Neural-network predictions for real and hypothetical materials (not simulated directly).

We ran ML-DFT-HSE06 on Co on the Er site in orthorhombic Ag$_{2}$ErTbSe$_{4}$ [Cmm2] (remark: further charges may be stable; 4f levels left out) and found that its (0/+1) thermodynamic transition level above the valence band edge is 0.01 eV. We ran ML-DFT-r2SCAN on the a-HfO$_{2}$–crystalline CuIr interface, with 4.5 O/nm² at the interface (remark: a learned potential made the glass) and found that its work of separation W$_{sep}$ without relaxation is 1.99 J/m^2. We ran ML-DFT-r2SCAN on tetragonal CoZn$_{2}$Ba$_{2}$O$_{2}$S$_{2}$ [I4/mmm] and found that its shear modulus μ is 42.5 GPa. When orthorhombic ZrCr$_{2}$GeS$_{6}$ [Pna2$_{1}$] is calculated with ML-DFT-r2SCAN, the heat of formation is -1.07 eV atom⁻¹. We ran an ML model of a dielectric-dependent hybrid with spin–orbit coupling on the junction between β-AlGaO$_{3}$ and β-Al$_{0.25}$In$_{0.5}$Ga$_{1.25}$O$_{3}$ on β-Al$_{0.75}$In$_{0.25}$GaO$_{3}$(001) (remark: this method failed a lab check) and found that its valence band lineup (β-AlGaO$_{3}$ measured from β-Al$_{0.25}$In$_{0.5}$Ga$_{1.25}$O$_{3}$) is -0.31 eV. When the junction between LaScO$_{3}$ and BiInO$_{3}$ on SrHfO$_{3}$(001) is calculated with an ML model of a dielectric-dependent hybrid with spin–orbit coupling (remark: this method failed a lab check), the conduction band lineup (BiInO$_{3}$ measured from LaScO$_{3}$) is -1.88 eV. We ran ML-DFT-HSE06 on F on the S site in monoclinic Bi$_{3}$S$_{5}$ [C2/m] (remark: further charges may be stable) and found that its (-1/0) thermodynamic transition level above the valence band edge is 1.32 eV. When orthorhombic AuLi$_{3}$Se$_{2}$ [Ibam] is calculated with ML-DFT-r2SCAN, the m$_{h}$ is 0.67 mₑ. When monoclinic Co$_{6}$Te$_{2}$SeS$_{3}$ [P2] is calculated with ML-r2SCAN+rVV10, the estimated VBM–CBM gap is 0.00 eV. When trigonal U$_{2}$MgBa$_{3}$O$_{9}$ [P$\bar{3}$m1] is calculated with ML-DFT-HSE06, the estimated VBM–CBM gap is 3.82 eV. We ran ML-DFT-r2SCAN on a (101)-oriented surface of monoclinic Ti$_{3}$BP [P2$_{1}$/m] and found that its E$_{surf}$ is 2.31 J/m^2. When dilute-limit Ca incorporation in cubic Mn [I$\bar{4}$3m] is calculated with ML-DFT-r2SCAN, the enthalpy of solution from the pure element is 1.28 eV. We ran ML-DFT-r2SCAN on Sr2MgNi4Cu3 [P-4m2] and found that its Drude plasma frequency is 3.50 eV. When tetragonal Al$_{2}$Au$_{3}$Ba$_{2}$ [I4/m] is calculated with ML-DFT-r2SCAN, the Drude plasma frequency is 3.09 eV. We ran an ML model of a dielectric-dependent hybrid with spin–orbit coupling on the junction between Ca$_{x}$Pb$_{1-x}$HfO$_{3}$ (x = 0.5) and Ba$_{x}$Sr$_{1-x}$ZrO$_{3}$ (x = 0.5) on SrSnO$_{3}$(001) (remark: this method failed a lab check) and found that its conduction band lineup (Ba$_{0.5}$Sr$_{0.5}$ZrO$_{3}$ measured from Ca$_{0.5}$Pb$_{0.5}$HfO$_{3}$) is -0.36 eV. When a vacant Ga site in tetragonal ordered In$_{0.5}$Ga$_{0.5}$N [I$\bar{4}$2d] is calculated with ML-r2SCAN with HSE06 band edges (remark: further charges may be stable), the (0/+1) thermodynamic transition level above the valence band edge is 1.44 eV.